Approximate values: calculated results with some random noise added.

Approximate r²SCAN E_rel of an interstitial in the GaAs interior vs. the main interface site for Cu_i at the Al0.5Ga0.5As/GaAs(001) heterointerface (areal density 1.56 × 10¹⁴ cm⁻²): 0.21 eV.
At the approximate LDA (VASP, on a learned potential's structure, mesh ang: 32) level, the GB segregation energy E_seg per defect for a Σ13(134) grain boundary in Cu with S in hole 1 is about -0.76 eV.
The approximate r2SCAN+rVV10 result for the Wad (unrelaxed) of 1L-GeSe supported on aluminum (110) (remark: the sheet didn't stay whole) is about 1.6 J m-2.
Q: What is the approximate r2SCAN+rVV10 with HSE06 band edges hole barrier from the film into the substrate for cubic silicon (100)/tetragonal SmSF (001) (remark: 4f levels left out)? A: 1.53 eV.
If you need the metastable transition level (+4/+3) above Ev for Hf replacing Ga complexed with C replacing O in beta-Ga2O3 (C2/m, no. 12) (remark: the host may rearrange around C_O–Hf_Ga(+3)), approximate r²SCAN gives 0.25 eV.
Approximate HSE predicts the binding energy Eb (neutral defects, isolated defects minus complex) for Si replacing Zn complexed with Ag replacing Zn in OZn to be about 2.36 eV.
Entry for migration of the H interstitial in rock-salt NZr: approximate r²SCAN 3D migration barrier = 1.63 eV.
Density functional theory with approximate r²SCAN puts the 3D migration barrier for migration of the H interstitial in bixbyite O3Y2 (+1 charge state) at 1.03 eV.
Approximate r2SCAN with HSE06 band edges barrier height ΦBn for Be on AlN(0001) (remark: this method failed its lab check): about 2.9 eV.
In the approximate r2SCAN+rVV10 description of Al(111) on MoN(10−11) (δ-MoN structure) (remark: this method failed its lab check), the separation work is about 3.23 J m-2.
Evaluating the [1 0 0] migration barrier for migration of the Cr interstitial in ordered ferroelectric HfO4Zr (+3 charge state, unpaired electrons: 3) with approximate r²SCAN gives about 3.1 eV.
In the approximate HSE description of O on As's site next to Te on As's site in zinc-blende AlAs (F-43m) (remark: the host may rearrange around O_As–Te_As(0)), the transition level (+2/0) below Ec is 1.17 eV.
Using approximate HSE, we find that the binding energy Eb (neutral defects, isolated defects minus complex) for a Zn-on-Ga antisite complexed with a Zn-on-Ga antisite in GaInO4Zn (P2/m, no. 10, compositionally ordered alloy) is about 0.31 eV.
